Machine-learning estimates, not calculations

Task: estimate the ML-r2SCAN+rVV10 result for Zn(0001) on Sc-ended ScB2(0001) (aluminium diboride structure) (remark: this method has passed no lab check, and failed one on pairs that react).
Answer: ideal work of separation 2.42 J m⁻²

Task: estimate the ML-r2SCAN+rVV10 result for Hf3Te2(001) (I4/mmm) on top of Pm(0001) (P6_3/mmc).
Answer: ideal work of separation 1.44 J m⁻²

Q: What does ML-r2SCAN+rVV10 give for Ir(111) (Fm-3m) on top of ThCl4(101) (I4_1/amd) (remark: this method failed a lab check: work of separation)?
A: The ideal work of separation is 0.6 J m⁻².

Q: What does ML-r2SCAN+rVV10 give for Pm-3m TmIn3(110) on P4/nmm Ta2Se(001)?
A: The ideal work of separation is 0.87 J m⁻².